Neural-network predictions (not simulated directly):

[an ML model of a dielectric-dependent hybrid with spin–orbit coupling] junction between PbZrO₃ and Ba₀.₅Sr₀.₅TiO₃ grown on LaScO₃(001) (remark: this method failed a lab check): conduction band offset (Ba₀.₅Sr₀.₅TiO₃ relative to PbZrO₃) = -0.72 eV